# ML estimates for materials that may not exist (not simulated directly)

When Va_{Sr} migration in SrSc₄O₇ (space group C2/c) (ion charge: 2, path: the easiest) is calculated with ML-HSE06 on a learned potential's paths, the E_mig is 2.3 eV. We ran ML-r2SCAN+U on a learned potential's paths on diffusion of interstitial O in CsYSiO₄ (space group P2₁/m) (path: the easiest) and found that its E_mig is 0.7 eV. We ran ML-r2SCAN on a learned potential's paths on Va_{Cu} migration in Cu₂Nb₈O₂₁ (space group C2/m) (ion charge: 1, path: the easiest) and found that its E_mig is 1.0 eV. We ran ML-r2SCAN on a learned potential's paths on diffusion of interstitial W in Ca₃WO₅Cl₂ (space group Pnma) (ion charge: 2, path: the easiest) and found that its E_mig is 1.3 eV. We ran ML-r2SCAN on a learned potential's paths on Va_{Ge} migration in Cu₇Ge₃ (space group C2/m) (path: the easiest) and found that its E_mig is 0.5 eV. When Y migration by the vacancy mechanism in Y2O3 (space group Ia-3) (charge: 3, path: the easiest) is calculated with ML-HSE06 on a learned potential's paths, the E_mig is 2.5 eV. When Va_{Al} migration in AlTaO₄ (space group P2/c) (ion charge: 3, path: the easiest) is calculated with ML-HSE06 on a learned potential's paths, the E_mig is 2.2 eV. We ran ML-r2SCAN on a learned potential's paths on Zn migration by the vacancy mechanism in Zn (space group Fm-3m) (path: the easiest) and found that its E_mig is 0.2 eV. We ran ML-r2SCAN on a learned potential's paths on Va_{Zr} migration in MgZr₃Cr₂Pt₈ (space group P4/mmm) (path: the easiest) and found that its E_mig is 2.1 eV. When Va_{Ba} migration in Ba₁₂ZnTa₅ (space group C2/m) (path: the easiest) is calculated with ML-r2SCAN+rVV10 on a learned potential's paths, the E_mig is 0.5 eV. We ran ML-HSE06 on a learned potential's paths on Va_{Zn} migration in ordered ZnS₀.₂₅Se₀.₇₅ (space group R3m) (ion charge: 2, path: the easiest) and found that its E_mig is 1.2 eV. We ran ML-r2SCAN+rVV10 on a learned potential's paths on Ni migration by the interstitial mechanism in NiZr3Te6 (space group P-31m) (path: the easiest) and found that its E_mig is 0.9 eV. When Sr migration by the vacancy mechanism in SrCaThPo4 (space group P2/m) (charge: -2, path: the easiest) is calculated with ML-r2SCAN+rVV10 on a learned potential's paths, the E_mig is 1.3 eV. When Va_{Cs} migration in CsPaSe₃ (space group Pm-3m) (ion charge: 2, path: the easiest) is calculated with ML-HSE06 on a learned potential's paths, the E_mig is 1.3 eV. We ran ML-r2SCAN on a learned potential's paths on Va_{Si} migration in CaPt₄Si₂ (space group Pnma) (path: the easiest) and found that its E_mig is 1.7 eV. We ran ML-r2SCAN on a learned potential's paths on diffusion of interstitial N in NpAm₂N₄ (space group Pbam) (path: the easiest) and found that its E_mig is 0.9 eV. When diffusion of interstitial Zr in CaZrS₃ (space group R-3) (ion charge: 1, path: the easiest) is calculated with ML-HSE06 on a learned potential's paths, the E_mig is 1.7 eV. We ran ML-r2SCAN on a learned potential's paths on Va_{Zn} migration in ordered Cd₀.₂Zn₀.₈O (space group Pca2₁) (ion charge: 1, path: the easiest) and found that its E_mig is 1.1 eV. We ran ML-r2SCAN on a learned potential's paths on Va_{B} migration in La₆In₂B₉ (space group Immm) (path: the easiest) and found that its E_mig is 1.9 eV. When Va_{Hf} migration in Hf₃MnSb₅ (space group P6₃/mcm) (path: the easiest) is calculated with ML-r2SCAN+rVV10 on a learned potential's paths, the E_mig is 1.9 eV. We ran ML-r2SCAN on a learned potential's paths on Va_{N} migration in SrY₆HfN₈ (space group P-1) (ion charge: -3, path: the easiest) and found that its E_mig is 2.3 eV. We ran ML-r2SCAN on a learned potential's paths on Va_{O} migration in Ca₂MgMoO₆ (space group P-1) (ion charge: -2, path: the easiest) and found that its E_mig is 0.9 eV. We ran ML-HSE06 on a learned potential's paths on Va_{Mg} migration in Mg₃BeS₄ (space group I-42m) (ion charge: 2, path: the easiest) and found that its E_mig is 0.7 eV. We ran ML-r2SCAN on a learned potential's paths on Va_{O} migration in Ca₂Ag₂SiO₅ (space group C2/m) (ion charge: -2, path: the easiest) and found that its E_mig is 0.7 eV. We ran ML-r2SCAN on a learned potential's paths on Va_{Hf} migration in Hf₅Rh₃ (space group P6₃/mcm) (path: the easiest) and found that its E_mig is 1.0 eV. We ran ML-r2SCAN+U on a learned potential's paths on Va_{Ce} migration in CeP₂O₇ (space group Pbca) (ion charge: 2, path: the easiest) and found that its E_mig is 2.4 eV. When diffusion of interstitial Se in Al₂Se₃ (space group R-3c) (path: the easiest) is calculated with ML-r2SCAN on a learned potential's paths, the E_mig is 0.3 eV. When Va_{O} migration in Ba₃Sc₂O₅S (space group P4/mmm) (ion charge: -2, path: the easiest) is calculated with ML-HSE06 on a learned potential's paths, the E_mig is 0.6 eV. When Al migration by the interstitial mechanism in GaAlSb2 (space group P-4m2) (charge: 3, path: the easiest) is calculated with ML-r2SCAN+rVV10 on a learned potential's paths, the E_mig is 0.7 eV. We ran ML-r2SCAN on a learned potential's paths on Va_{O} migration in Sr₂HfTiO₆ (space group Fm-3m) (ion charge: -2, path: the easiest) and found that its E_mig is 0.6 eV. When Ag migration by the vacancy mechanism in LaCrAg2 (space group Cmcm) (path: the easiest) is calculated with ML-r2SCAN on a learned potential's paths, the E_mig is 0.5 eV.